These calculated values have been blurred a little, so none is exact

approximate HSE06 gives the V_C-V_C complex in 3C-SiC a distance of the +3/+2 level below the conduction band of 1.49 eV.
approximate r2SCAN gives vacancy-mediated Co_Ti (V_Ti partner) in TiN (Fm-3m) (rock-salt) (remark: The lowest form has the vacancy as far from the guest as the definition allows, so they may repel, and be kept together only by the definition) a migration energy (in all three dimensions) of 3.5 eV.
approximate HSE06 predicts that F at an interstitial site and substitutional Ca on the Ga site on neighbouring sites in wurtzite GaN (remark: Ca_Ga–F_i can rearrange into a lower defect; F_i can rearrange into a lower defect) has a complex binding energy, Ca_Ga(-1) + F_i(-1) → Ca_Ga–F_i(-2) of 0.45 eV.
approximate r2SCAN predicts that the Hf interstitial carrying total charge +4 in Al2O3 (corundum) (remark: 1 of the search's elastic bands or relaxations gave no result, which could hide a lower path) has a migration barrier (in all three dimensions) of 3.74 eV.
approximate HSE06 gives the C_Si-H_i pair in SiGe, ordered as zinc blende (the real alloy is random) (remark: C_Si–H_i can rearrange into a lower defect; C_Si(0) can rearrange into a lower defect) a binding energy in the neutral charge state of 1.4 eV.
approximate HSE06 gives the Ti monovacancy and substitutional Nb on the Ti site on neighbouring sites in anatase TiO2 (I41/amd) (remark: the host may rearrange around Nb_Ti–v_Ti(+1)) a ε(+1/-3) above the valence band maximum of 2.03 eV.
approximate HSE06 gives Zn occupying one Al site next to Ge on the Al sublattice in wurtzite AlN a ε(0/-2) above the valence band maximum of 4.63 eV.
approximate HSE06 predicts that the nearest-neighbour pair of N on the Ge sublattice and a single P atom replacing Ge in diamond-cubic Ge has a complex binding energy, N_Ge(-1) + P_Ge(+1) → N_Ge–P_Ge(0) of 1.26 eV.
approximate HSE06 predicts that Ga on Zn's site next to Zn on Ga's site in crystalline InGaZnO4, with Ga and Zn ordered in rows has a binding energy associated with Ga_Zn(+1) + Zn_Ga(0) → Ga_Zn–Zn_Ga(+1) of 0.7 eV.
approximate HSE06 predicts that one Ca atom in place of a host Ga atom paired with the Ga_i defect at nearest-neighbour distance in β-Ga2O3 has a transition level above valence band (+2/0) of 4.15 eV.
approximate HSE06 predicts that the Al-on-C substitution as a nearest neighbour of a single C interstitial in C (Fd-3m) (remark: Al_C–C_i(+3) has rearranged away from the named sites; Al_C–C_i(+3) may not be converged; Al_C–C_i(+2) has rearranged away from the named sites) has a thermodynamic +3/+2 level above the valence band of 0.41 eV.
approximate HSE06 predicts that Ca at a site normally held by Hf paired with a single O vacancy at nearest-neighbour distance in monoclinic HfO2 has an energy lowering upon pairing, Ca_Hf(-2) + v_O(+1) → Ca_Hf–v_O(-1) of 0.74 eV.
approximate HSE06 predicts that the nearest-neighbour configuration of the O interstitial and a single O interstitial in HfZrO4 (Pc) (an ordered alloy) (remark: the host may rearrange around O_i–O_i(+4); O_i–O_i(+4) may not be converged; the host may rearrange around O_i(+2)) has a binding energy (positive if they attract) (O_i(+2) + O_i(+2) → O_i–O_i(+4)) of 0.38 eV.
approximate r2SCAN gives the interstitial Ta atom carrying total charge 0 in Si (diamond-cubic, unpaired electrons: 1) (remark: If the spin changes on the way, to 3 unpaired electrons, the barrier in r2SCAN could be as low as 2.43 eV; If the spin changes on the way, to 3 unpaired electrons, the barrier in HSE06 could be as low as 2.36 eV) a diffusion barrier (in all three dimensions) of 2.92 eV.
approximate HSE06 predicts that a nearest-neighbor pair of a V_O vacancy and lithium substituting for zinc in wurtzite ZnO (P63mc) has a location of ε(+1/-1) above the valence band edge of 2.13 eV.
approximate HSE06 predicts that a vacant O site and Si on the Sc sublattice side by side in C-type Sc2O3 has a neutral complex dissociation energy of 1.46 eV.